Surrogate-model predictions

formula & theory & remark & interfacial work of separation [J/m²] \\
\hline
WN (10$\bar{1}$0)/PdGa (110) junction & ML-r²SCAN+rVV10 & - & 1.39 \\
FeCo (110)/tetragonal PbTiO$_3$ (100) junction & ML-r²SCAN+rVV10 & this method failed a lab check: work of separation & 1.64 \\
Fddd RuGa2(001) on P21/m V2O5(001) & ML-r²SCAN+rVV10 & - & 1.1 \\
DyH$_2$ (111)/K$_2$Se$_3$ (110) junction & ML-r²SCAN+rVV10 & this method failed a lab check: work of separation & 1.11 \\